Estimates, from a fitted model

# ML-estimated energy gap [eV]; ML-estimated shear modulus [GPa]; ML-estimated ΔH_f [eV/atom]; ML-estimated Debye temperature θ_D [K]; ML-estimated tensile modulus [GPa]
Sr₀.₀₅Zn₂.₉₅As₂ 0.96 28.0 -0.28 262 72
In(KSe)₃ 2.60 8.3 -1.23 168 21.9
Na₀.₂K₀.₈P 1.42 11.7 -0.50 267 29.4
Ti0.88Y0.12O1.926 3.22 76 -3.36 622 204
Rb2P2PtSe6 1.62 8.3 -0.67 146 21.3
Ba1.724Br0.05Cl0.95H2.447 3.20 19.1 -1.31 243 47.6
PbBr₁.₇Cl₀.₃ 3.73 8.5 -1.02 117 21.8
SnS2.99Se0.01 1.97 18.1 -0.47 235 43.8
NaPO₂ 5.66 19.7 -2.23 392 49.0
Cd₀.₀₅In₀.₉₅Te₀.₀₆As₀.₉₄ 0.56 26.3 -0.28 233 66
Fe₁.₉₈Si₁.₀₂O₄ 3.30 52 -2.20 511 136
Cs₂RbFeI₆ 1.78 5.2 -1.24 102 13.3
Eu3Cu2SnSe2S4 1.61 25.5 -1.43 231 65
CsI₀.₉₈Cl₀.₀₂ 6.05 7.0 -1.82 125 17.3
KNa₂Cr₃BiO₉ 1.41 54 -2.01 434 133
Rb₂.₁Cs₀.₉ErBr₆ 5.31 6.7 -2.15 126 17.2
BaCu5O6 1.10 34.8 -1.16 314 92
Rb₂W₃Se₃O₁₆ 3.63 23.9 -1.74 263 62
ZrBeMo2O9 3.46 30.8 -2.53 375 81
Ca₃CdIrO₆ 0.89 46.5 -2.32 373 126
Cu₃As₀.₇Sb₀.₃S₄ 1.16 30.2 -0.25 319 79
Cd₂GeS₄ 2.67 18.1 -0.67 236 49.1
R-3m GeBi1.8Sb4.2Te10 0.25 19.4 -0.17 167 49.7
Mo0.7PbW0.3O4 3.43 24.0 -1.84 235 62